Estimated by a model fitted to DFT

ML-predicted HSE06 predicts that a K interstitial complexed with a Te atom occupying a C lattice site in 4H-silicon carbide [P6₃mc, #186] has a binding energy (positive if they attract) (Fermi level at mid-gap) of -0.75 eV. surrogate HSE06 gives a H interstitial complexed with a F interstitial in ferroelectric orthorhombic hafnium oxide (remark: shallow levels aren't counted) a transition level above valence band (+1/0) of 0.91 eV. estimated HSE06 gives a Co interstitial complexed with interstitial Al in α-alumina [R3̄c, #167] a binding energy (positive if they attract) (between neutral defects) of 2.63 eV.